Machine-learning estimates, not calculations

Calculations on a lithium–indium defect pair ($\mathrm{Li_{Ga}}$–$\mathrm{In_{Ga}}$) in GaAs with ML-estimated HSE06 yield a binding energy of the complex (($\mathrm{In_{Ga}}$–$\mathrm{Li_{Ga}}$)$^{0}$ from $\mathrm{In_{Ga}}^{0}$ + $\mathrm{Li_{Ga}}^{0}$, positive means attraction) of 0.05 eV.

With ML-HSE06, we obtain for a copper–copper defect pair ($\mathrm{Cu_{i}}$–$\mathrm{Cu_{i}}$) in monoclinic HfO$_2$ (P2$_1$/c, #14) a binding energy of the complex (($\mathrm{Cu_{i}}$–$\mathrm{Cu_{i}}$)$^{2-}$ from $\mathrm{Cu_{i}}^{1-}$ + $\mathrm{Cu_{i}}^{1-}$, positive means attraction) of 0.46 eV.